ML-HSE06 gives substitutional nitrogen on the oxygen site in AgPTeO6 (space group P-31c, no. 163) (remark: further charges may be stable) an acceptor ionization energy (-/0) of 1.1 eV.
ML-HSE06 gives the bismuth vacancy in BiTlNaRb (space group R3m, no. 160) (remark: further charges may be stable) an acceptor ionization energy (-/0) of 0.6 eV.
ML-HSE06 predicts that interstitial Mg in MgSc2Te4 (space group C2/m) (remark: further charges may be stable) has an acceptor ionization energy (-/0) of 1.4 eV.
ML-HSE06 predicts that Al on Ge's site in Ge(SO3)2 (space group P21/c) (remark: further charges may be stable) has an acceptor ionization energy (-/0) of 1.4 eV.
ML-r2SCAN+rVV10 with HSE06 band edges gives the potassium vacancy in NaK2BP2 (space group C2/m, no. 12) (remark: further charges may be stable) an acceptor ionization energy (-/0) of 0.5 eV.
ML-r2SCAN with HSE06 band edges predicts that the oxygen vacancy in Nb4Sr2Li2O13 (space group I4/mmm, no. 139) (remark: further charges may be stable) has an acceptor ionization energy (-/0) of 3.3 eV.
ML-r2SCAN with HSE06 band edges predicts that substitutional copper on the zinc site in ZnBeBa2C4O12 (space group R-3c, no. 167) (remark: further charges may be stable) has an acceptor ionization energy (-/0) of 3.5 eV.
ML-r2SCAN with HSE06 band edges predicts that interstitial H in TmMoO4F (space group C2/m) (remark: further charges may be stable; 4f levels left out) has an acceptor ionization energy (-/0) of 5.0 eV.
ML-DD-RSH-CAM gives sulfur on the lanthanum site in BiLaS3 (space group Pnma, no. 62) (remark: further charges may be stable) an acceptor ionization energy (-/0) of 0.8 eV.
ML-HSE06 predicts that H vacancy in CsCa(N3)3·H2O (space group P-1) (remark: further charges may be stable) has an acceptor ionization energy (-/0) of 1.9 eV.
ML-PBE0 predicts that substitutional chromium on the iron site in Fe2O3 (space group R-3c, no. 167) (remark: further charges may be stable) has an acceptor ionization energy (-/0) of 3.0 eV.
ML-HSE06 predicts that Li on Mg's site in MgBr2 (space group Fm-3m) (remark: further charges may be stable) has an acceptor ionization energy (-/0) of 0.7 eV.